## Sb(0001) on C-ended Ti3AlC(111) (antiperovskite structure)
ML-r2SCAN+rVV10 results
remark: this method failed a lab check
ideal work of separation (W<sub>sep</sub>): 1.4 J/m2